Estimates for ideal, clean interfaces

Calculations on the orthorhombic Pt2Ge3(100)/cubic C(110) interface with surrogate r2SCAN+rVV10 (remark: this method failed a lab check: work of separation) yield an interfacial work of separation of 3.54 J/m². Calculations on the cubic LaRh2(111)/rhombohedral LaAlO3(0001) interface with surrogate r2SCAN+rVV10 (remark: this method failed a lab check: work of separation) yield an interfacial work of separation of 1.77 J/m². With surrogate r2SCAN+rVV10, we obtain for Pm-3m TiRu(100) on P63/mmc AuSn(0001) an interfacial work of separation of 3.56 J/m². With surrogate r2SCAN+rVV10, we obtain for the orthorhombic VB(010)/hexagonal WC(10-11) interface an interfacial work of separation of 5.23 J/m². Calculations on Fm-3m Pt(111) on P-3m1 Ag2F(01-11) with surrogate r2SCAN+rVV10 yield an interfacial work of separation of 2.19 J/m². Calculations on the hexagonal WC(10-10)/hexagonal VB2(10-12) interface with surrogate r2SCAN+rVV10 yield an interfacial work of separation of 4.15 J/m². Calculations on the cubic SrPd2(100)/cubic ThN(100) interface with surrogate r2SCAN+rVV10 yield an interfacial work of separation of 2.14 J/m². With surrogate r2SCAN+rVV10, we obtain for the tetragonal MoO2(101)/tetragonal La2Pd2O5(110) interface (remark: this method failed a lab check: work of separation) an interfacial work of separation of 1.92 J/m². With surrogate r2SCAN+rVV10, we obtain for P63/mmc Lu(0001) on C2/c Ta2O5(100) (remark: this method failed a lab check: work of separation) an interfacial work of separation of 2.95 J/m². Calculations on the cubic LaH2(111)/cubic NiAl(110) interface with surrogate r2SCAN+rVV10 yield an interfacial work of separation of 1.8 J/m². Calculations on the hexagonal CuS(0001)/cubic LaSb(100) interface with surrogate r2SCAN+rVV10 yield an interfacial work of separation of 1.29 J/m². Calculations on P-3m1 Sb2Te(0001) on P6/mmm TaB2(10-12) with surrogate r2SCAN+rVV10 yield an interfacial work of separation of 1.51 J/m². Calculations on Pm-3n Nb3Pt(111) on R-3m Bi4Se3(0001) with surrogate r2SCAN+rVV10 yield an interfacial work of separation of 3.02 J/m². With surrogate r2SCAN+rVV10, we obtain for I4/mcm Ir3Si(101) on I41/amd NbBO4(110) (remark: this method failed a lab check: work of separation) an interfacial work of separation of 1.84 J/m². Calculations on P4/mmm FePt(101) on I4/mmm Ba4Sb2O(101) with surrogate r2SCAN+rVV10 (remark: this method failed a lab check: work of separation) yield an interfacial work of separation of 1.47 J/m². Calculations on Fm-3m Rh(100) on P6/mmm YbSi2(11-21) with surrogate r2SCAN+rVV10 yield an interfacial work of separation of 4.7 J/m². With surrogate r2SCAN+rVV10, we obtain for the tetragonal CoGa3(100)/orthorhombic BaPd(010) interface an interfacial work of separation of 1.91 J/m². Calculations on the orthorhombic Ca2Si(001)/tetragonal La2Pd2O5(111) interface with surrogate r2SCAN+rVV10 yield an interfacial work of separation of 2.64 J/m². With surrogate r2SCAN+rVV10, we obtain for the hexagonal TaB2(10-11)/orthorhombic BaH2(100) interface (remark: this method failed a lab check: work of separation) an interfacial work of separation of 1.68 J/m². Calculations on the hexagonal Hf5Si3(10-10)/monoclinic Cu2SiSe3(010) interface with surrogate r2SCAN+rVV10 (remark: this method failed a lab check: work of separation) yield an interfacial work of separation of 2.87 J/m². Calculations on Cr(110) on a MgB-terminated aluminium diboride-type MgB2(10−14) substrate with surrogate r2SCAN+rVV10 (remark: this method has passed no lab check, and failed one on pairs that react) yield an interfacial work of separation of 3.18 J/m². With surrogate r2SCAN+rVV10, we obtain for the cubic SrTl(111)/trigonal BaZnO2(10-10) interface (remark: this method failed a lab check: work of separation) an interfacial work of separation of 1.68 J/m². Calculations on the orthorhombic TiSi(001)/trigonal Hf2N2S(0001) interface with surrogate r2SCAN+rVV10 (remark: this method failed a lab check: work of separation) yield an interfacial work of separation of 2.34 J/m². With surrogate r2SCAN+rVV10, we obtain for the cubic LaB6(111)/α-Ti3SiC2(0001) interface an interfacial work of separation of 3.6 J/m².